TlSnPSe₄ (No. 33) was studied in ML-r2SCAN+rVV10, where its estimated minimum vertical band gap in the presence of SOC equals 1.1 eV.
Within ML-r2SCAN+rVV10 shifted to the HSE06 gap, RbYFeTe3 (R-3m) is found to have a long-wavelength index of refraction of 2.6.
MgCu₄Si₂ (No. 166) was studied in ML-r²SCAN, where its luminous transmittance of a 10 nm thick film equals 31 %.
GdFe3(BO3)4 (R32) was studied in ML-r2SCAN+U, where its phonon free energy at 50 K equals 98 meV/atom.